Estimates, from a fitted model

Columns: ML-estimated bulk modulus K [GPa]; ML-estimated thermal conductivity [W/mK]; ML-estimated formation enthalpy [eV per atom]
BeFe$_4$ | 160 36 -0.04
MnAl$_{10}$Fe$_2$ | 120 5.3 -0.25
Nb3.88Ge0.12 | 180 28 -0.06
TbI | 36 1.4 -1.2
Al$_{12}$Ag | 78 90 -0.05
LuFe2O5 | 160 4.5 -2.4
Mg$_2$SiIr$_5$C$_2$ | 240 19 -0.35
Cs$_2$RbFeF$_6$ | 34 1.2 -2.9
Hf$_{0.2}$Zr$_{0.8}$InGe$_2$ | 100 20 -0.50
Sm$_{1.96}$Bi$_{0.04}$Ir$_2$S$_7$ (space group #227) | 110 3.3 -1.3
Er2Zr3S5O20 | 63 2.3 -2.6
V2GaN | 190 21 -0.79
Lu$_2$MgSn$_2$ | 66 17 -0.63
PrGaSn | 66 2.4 -0.73
MnRhPb | 90 9 -0.17
Mo$_2$Nb | 250 62 -0.04
Ba2SbAs3 | 37 0.8 -0.9
LuNi$_{12}$ (space group #225) | 180 53 -0.17
Fe(BH$_4$)$_2$ | 24 2.9 -0.03
Hf2Ga2Si2O11 | 170 5.0 -3.1
Ta$_{1.023}$Sb$_{0.95}$Bi$_{0.05}$ | 130 6.7 -0.24
CaGa2Te4 | 28 1.1 -0.8
Li$_2$SAu | 49 12 -0.9
Fe$_{1.42}$Mg$_{0.58}$SeO$_4$ | 90 2.7 -1.6
YNi$_{1.72}$Ir$_{0.28}$B$_2$C | 190 19 -0.53
GaAs4S8 | 18 1.3 -0.30
SrZn2S2O | 69 1.9 -1.8
CuSe$_4$Pd | 50 3.2 -0.23
Mg0.54Mn0.46Cr2O4 | 200 6.8 -2.5
SrFe$_2$ | 60 9 0.17
Mg3BiBTeO9 | 120 2.0 -2.3
BaZrCl | 34 4.8 -1.4